Estimated by a model fitted to DFT

Compound  Method  Remark  Work of separation [J/m²]
Ir(111) bonded to layered boron nitride-type BN(0001)  estimated r²SCAN+rVV10  this method failed its lab check  0.44
cubic NbRh3(100) with an orthorhombic CaAg(010) overlayer  estimated r²SCAN+rVV10  -  2.66
F-43m BN(100) on I4/mcm Ba3TiS5(001)  estimated r²SCAN+rVV10  -  1.53
cubic NbFeSb(110) with a cubic GaSb(100) overlayer  estimated r²SCAN+rVV10  -  1.8
tetragonal BaO2(110) with an orthorhombic BaCO3(001) overlayer  estimated r²SCAN+rVV10  -  0.53
cubic Rh2P(111) with an orthorhombic YSi(111) overlayer  estimated r²SCAN+rVV10  -  2.86
Pnma Sb2Se3(100) on Fm-3m K2Te(110)  estimated r²SCAN+rVV10  -  0.34
monoclinic YTaO4(001) with a monoclinic Pd7Se2(001) overlayer  estimated r²SCAN+rVV10  this method failed a lab check: work of separation  0.81
cubic KF(100) with a cubic DyNiSb(110) overlayer  estimated r²SCAN+rVV10  -  0.58
tetragonal Ca4Bi2O(001) with a cubic Cu3NbS4(100) overlayer  estimated r²SCAN+rVV10  -  0.9
cubic LaN(100) with a cubic Si(110) overlayer  estimated r²SCAN+rVV10  -  1.58
orthorhombic NaMgF3(010) with an orthorhombic PdS2(001) overlayer  estimated r²SCAN+rVV10  -  0.46